ML estimates for materials that may not exist.

Crystal	Space group	Method	Effective mass of electrons [m₀]
C$_8$H$_7$CuF$_3$N$_4$O$_4$Se	Cc	ML-r2SCAN+rVV10	22.8